compound & functional & remark & VBM of In0.625Ga0.375As relative to In0.0625Ga0.9375As0.3125Sb0.6875 [eV] \\
\hline
Ga0.375In0.625As–In0.0625Ga0.9375As0.3125Sb0.6875 heterointerface, pseudomorphic on InP(001) & ML-HSE06 with spin–orbit coupling & this method failed a lab check & -0.57 \\